Estimates for ideal, clean interfaces

Within ML-r²SCAN+rVV10, cubic La2O3 (110)/cubic AlP (110) is found to have a work of separation of 1.97 J/m².

Within ML-r²SCAN+rVV10, P4/mbm YB4(001) on Pm-3n Cr3Si(100) is found to have a work of separation of 3.98 J/m².

Within ML-r²SCAN+rVV10, cubic Ta (110)/cubic Rb2PtCl6 (111) (remark: this method failed a lab check: work of separation) is found to have a work of separation of 1.63 J/m².

Within ML-r²SCAN+rVV10, I-42d CaGeN2(110) on R-3m SnSb2Te4(0001) is found to have a work of separation of 0.39 J/m².

Within ML-r²SCAN+rVV10, cubic VTc (111)/cubic InTe (111) is found to have a work of separation of 3.25 J/m².

Within ML-r²SCAN+rVV10, monoclinic Co2Al9 (101)/rhombohedral MoS2 (0001) (remark: this method failed a lab check: work of separation) is found to have a work of separation of 1.18 J/m².

Within ML-r²SCAN+rVV10, hexagonal InN (11-20)/tetragonal InGaAs2 (001) [zincblende (100)] is found to have a work of separation of 1.65 J/m².

tetragonal Pd4Se (110)/rhombohedral Bi4Se3 (0001) was studied in ML-r²SCAN+rVV10, where its work of separation equals 2 J/m².

Within ML-r²SCAN+rVV10, Os(0001) on HfO2(100) (polar orthorhombic hafnia structure) (remark: this method failed a lab check: a work of adhesion's change between two substrates) is found to have a work of separation of 1.74 J/m².

Within ML-r²SCAN+rVV10, Rh (111)/LiCl (110) (rock salt structure) (remark: this method failed a lab check: a work of adhesion's change between two substrates) is found to have a work of separation of 0.66 J/m².

Within ML-r²SCAN+rVV10, orthorhombic HfSi (001)/trigonal La2O3 (0001) (remark: this method failed a lab check: work of separation) is found to have a work of separation of 1.74 J/m².

Within ML-r²SCAN+rVV10, cubic Ir (100)/monoclinic MoO2 (010) is found to have a work of separation of 2.41 J/m².

hexagonal WC (10-10)/cubic C (110) was studied in ML-r²SCAN+rVV10 (remark: this method failed a lab check: work of separation), where its work of separation equals 3.69 J/m².

cubic KMgF3 (110)/hexagonal AgCoO2 (10-10) was studied in ML-r²SCAN+rVV10, where its work of separation equals 0.62 J/m².

tetragonal HfSiS (001)/cubic ThN (100) was studied in ML-r²SCAN+rVV10, where its work of separation equals 2.04 J/m².

Within ML-r²SCAN+rVV10, Pnma IrSi(011) on R-3m TlBiS2(0001) (remark: this method failed a lab check: work of separation) is found to have a work of separation of 0.54 J/m².

orthorhombic NiB (010)/trigonal Ni2In3 (01-11) was studied in ML-r²SCAN+rVV10, where its work of separation equals 2.13 J/m².

cubic KCl (110)/orthorhombic BaSiN2 (010) was studied in ML-r²SCAN+rVV10, where its work of separation equals 0.38 J/m².

Within ML-r²SCAN+rVV10, Cmcm ScGe2(010) on F-43m AlAs(110) (remark: this method failed a lab check: work of separation) is found to have a work of separation of 1.5 J/m².

rhombohedral LiPb (11-20)/tetragonal ZrH2 (101) was studied in ML-r²SCAN+rVV10, where its work of separation equals 1.2 J/m².

Within ML-r²SCAN+rVV10, cubic Ge (110)/monoclinic Bi2In4S9 (001) is found to have a work of separation of 1.19 J/m².

Within ML-r²SCAN+rVV10, P63/mmc InSe(0001) on Cmc21 Cs2Se3(110) is found to have a work of separation of 0.23 J/m².

Within ML-r²SCAN+rVV10, tetragonal PdHg (101)/tetragonal Ni3P (101) is found to have a work of separation of 2.58 J/m².

cubic AuZn (110)/cubic ThGe (100) was studied in ML-r²SCAN+rVV10, where its work of separation equals 1.91 J/m².

Within ML-r²SCAN+rVV10, cubic PrHg (100)/cubic LuMg (110) is found to have a work of separation of 2.04 J/m².

hexagonal Ru (10-10)/orthorhombic TaB (001) was studied in ML-r²SCAN+rVV10, where its work of separation equals 6.44 J/m².

Within ML-r²SCAN+rVV10, cubic K2Pt (111)/cubic BP (111)B is found to have a work of separation of 1.45 J/m².

orthorhombic CoB (210)/orthorhombic GdScO3 (001) was studied in ML-r²SCAN+rVV10 (remark: this method failed a lab check: work of separation), where its work of separation equals 1.83 J/m².

Within ML-r²SCAN+rVV10, orthorhombic InPO4 (011)/monoclinic ScAl3N4 (010) [wurtzite (11-20)] is found to have a work of separation of 1.69 J/m².

Within ML-r²SCAN+rVV10, tetragonal NbRu (101)/tetragonal TlInSe2 (100) (remark: this method failed a lab check: work of separation) is found to have a work of separation of 1.89 J/m².

hexagonal Hf (10-11)/rhombohedral Bi3Se4 (0001) was studied in ML-r²SCAN+rVV10, where its work of separation equals 3.29 J/m².

hexagonal Cd (10-10)/cubic Pb (100) was studied in ML-r²SCAN+rVV10, where its work of separation equals 0.87 J/m².